Rough figures, taken from calculations and perturbed at random

* monoclinic HfO2, S_O-F_i complex: approximate HSE06 (remark: S_O–F_i can rearrange into a lower defect) +1/-1 level relative to the VBM 2.27 eV